Machine-learning estimates, not calculations

According to estimated HSE06, As(i) migration in α-quartz silica (+3 charge state) has a migration barrier of 0.57 eV.
According to estimated HSE06, Sb(i) migration in tetragonal zirconia (-1 charge state) has a migration barrier of 0.91 eV.
At the ML-predicted HSE06 level, Zr(i) migration in hexagonal lanthanum oxide (+4 charge state) shows a migration barrier of 1.68 eV.
According to ML-predicted r²SCAN, F migration by the interstitial mechanism in TiO2 (space group I41/amd) (anatase, charge -1) has a migration barrier of 0.55 eV.
At the surrogate r²SCAN level, Se migration by the interstitial mechanism in HfZrO4 (space group Pc) (ordered ferroelectric, charge +4) shows a migration barrier of 1.99 eV.
At the surrogate HSE06 level, Br migration by the interstitial mechanism in SnO (space group P4/nmm) (tetragonal, charge -1) shows a migration barrier of 0.25 eV.
According to estimated r²SCAN, P(i) migration in bixbyite yttrium oxide (+5 charge state) has a migration barrier of 2.7 eV.
According to estimated HSE06, the As–vacancy pair moving on the O sublattice in corundum alumina (+1 charge state) has a migration barrier of 2.98 eV.